Crystal & Space group & Theory & Remark & Estimated direct band gap [eV] \\
\hline
Cd7ZnV2Na6S16 & R-3m, rhombohedral & ML-r²SCAN+rVV10 & - & 0.48 \\
Mo2VAlO8 & P2/c, monoclinic & ML-r²SCANh & - & 1.36 \\
GaBa3N3HF & P-1, triclinic & ML-DFT (r2SCAN) & - & 1.87 \\
MgZn2MoN4 & I-42m & ML-hybrid DFT (HSE06) & - & 3.20 \\
C2H3AgN6O2 & P21/c & ML-hybrid DFT (HSE06) & - & 3.75 \\
PbMnCl4 & C2/c, monoclinic & ML-r²SCAN+U & - & 3.92 \\
Y2I5Cl & P1 & ML-hybrid DFT (HSE06) & - & 3.64 \\
BaTiP2O8 & C2/m, monoclinic & ML-hybrid DFT (HSE06) & - & 4.46 \\
ZnTlIO6 & P312, trigonal & ML-DFT (r2SCAN) & - & 0.48 \\
Cu3GeSn2O9 & P-1, triclinic & ML-r²SCAN+U & - & 1.88 \\
Ag7LiBaTe5 & P-1, triclinic & ML-hybrid DFT (HSE06) & - & 0.89 \\
C12H14N6Ni & P-1, triclinic & ML-hybrid DFT (HSE06) & - & 3.93 \\
Ca2AlGeAs & P21/m & ML-hybrid DFT (HSE06) & - & 0.83 \\
GeS2O8 & Pnnm, orthorhombic & ML-HSEsol & - & 5.35 \\
Pr3Si2S8I & C2/c, monoclinic & ML-DFT (r2SCAN) & 4f levels left out & 3.00 \\
ZnOF2 & P1, triclinic & ML-hybrid DFT (HSE06) & - & 4.14 \\
AlAcBaSe4 & P2_1/m, monoclinic & ML-hybrid DFT (HSE06) & - & 2.49 \\
FeYS3 & P1, triclinic & ML-hybrid DFT (HSE06) & - & 1.76 \\
MgBiAsO4F2 & P-1, triclinic & ML-hybrid DFT (HSE06) & - & 5.45 \\
InMnBaCl5 & C2/c, monoclinic & ML-r²SCAN+U+rVV10 & - & 3.85 \\
Li8OBr3F3 & R-3m & ML-DFT (r2SCAN) & - & 5.05 \\
PaGeV2O8 & Cmm2, orthorhombic & ML-hybrid DFT (HSE06) & - & 2.36 \\
BeNaRbSe2 & Cmme, orthorhombic & ML-r²SCAN+rVV10 & - & 3.29 \\
NbPa2LiO8 & P2, monoclinic & ML-DFT (r2SCAN) & - & 3.30 \\